Neural-network predictions for possibly hypothetical materials

- a-SiO₂/IrRe interface: ML-DFT-r2SCAN (remark: a learned potential made the glass) work of separation W_sep without relaxation 0.83 J/m^2
- Sn in Fd3̄m, #227, dilute Ge solute: ML-DFT-r2SCAN solution energy relative to the elemental solute 0.32 eV
- amorphous 67.4ZnO-27.4SnO₂-5.3In₂O₃ (mol%): ML-r2SCAN+rVV10 (remark: a learned potential made the glass) gravimetric density 6.13 g cm⁻³
- Ac₂Ge₂O₇ in C2/m, #12, point defect Oᵢ, under the most favorable growth conditions for the defect: ML-r2SCAN with HSE06 band edges (remark: further charges may be stable) defect formation energy with EF halfway between the VBM and CBM 1.73 eV
- MoSSe monolayer (Se side down) supported on Ta₂Se: ML-r2SCAN+rVV10 with HSE06 band edges (remark: this method failed a lab check) n-type Schottky barrier height 0.41 eV
- amorphous 50.4Al₂O₃-30.1HfO₂-19.5SiO₂ (mol%): ML-DFT-r2SCAN (remark: a learned potential made the glass) low-frequency dielectric constant 9.8
- NdPt3 in Pm-3m: ML-DFT-r2SCAN bare plasma frequency ωpl 4.93 eV
- ScGaFeTiO₆ (010) surface in Pc, #7: ML-DFT-r2SCAN IP 4.19 eV
- Sr₀.₅Pb₀.₅Zr₀.₂₅Ti₀.₇₅O₃/SrSnO₃ heterojunction, coherently strained to (001)-oriented NaNbO₃: an ML model of a dielectric-dependent hybrid + spin-orbit coupling (remark: this method failed a lab check) ΔEv (Sr₀.₅Pb₀.₅Zr₀.₂₅Ti₀.₇₅O₃ relative to SrSnO₃) 1.86 eV
- Sc₃(GaO₃)₂F₃ in P1, #1, 300 K: ML-DFT-r2SCAN phonon thermal conductivity of the isotopically pure crystal 6.4 W/m-K
- Ag₂ZnGeTe₃S in Cm, #8, point defect V(Ag): ML-DFT-HSE06 (remark: further charges may be stable) (−1/0) defect level above the top of the valence band 0.05 eV
- Bi₂O₃(010) with a Pb(111) overlayer: ML-r2SCAN+rVV10 (remark: this method failed a lab check) work of separation 0.37 J/m^2
- Ca3Si3O8(OH)2 in P212121, temperature: 300: ML-DFT-r2SCAN isotope-pure κph at T = 300 K, averaged over directions (BTE, r2SCAN) 2.65 W/m-K
- Zn8Be2GeSi5B4O28 in P-4: ML-DFT-r2SCAN K0 160 GPa
- Mg₃₁NiSe₃₂ in Pm3̄m, #221, 300 K: ML-r2SCAN+U phonon thermal conductivity of the isotopically pure crystal 7.8 W/m-K
- crystalline RhTa on amorphous HfO2: ML-DFT-r2SCAN (remark: a learned potential made the glass) work of separation W_sep without relaxation 3.39 J/m^2